Output of a DFT surrogate for possibly hypothetical materials (not calculations):

Crystal & Space group & Method & Maximum energy harvesting figure of merit [GPa] \\
\hline
Hf15TaO32 & P1 & ML-r2SCAN+U and HSE06 & 1.93 \\
ZnBeSi2N4 & I-4 & ML-r²SCAN & 0.57 \\
Mg2SnF8 & I222 & ML-r2SCAN and HSE06 & 0.74 \\
ScHfTaO6 & P42nm & ML-r²SCAN & 0.00 \\
CdAl2Te3Se & P1 & ML-r2SCAN+rVV10 and r2SCAN & 0.21 \\
BaLa4Hf4In2CuSe16 & C2 & ML-r2SCAN+U and HSE06 & 0.76 \\
Ba2ScYSe5 & Cmc21 & ML-r2SCAN+rVV10 and r2SCAN & 0.64 \\
Ba4Li3Ag4Ge4HSe16 & P1 & ML-r2SCAN+rVV10 and r2SCAN & 0.57 \\
SrMgB10O14F6 & Cmc21 & ML-r²SCAN & 0.89 \\
ZnInAlO4 & I-4 & ML-r2SCAN+rVV10 and r2SCAN & 6.79 \\
GdCrLaO6 & P42nm & ML-r2SCAN+U and HSE06 & 3.25 \\
BaCa3Cu2Te6 & Cm & ML-r2SCAN and HSE06 & 0.76 \\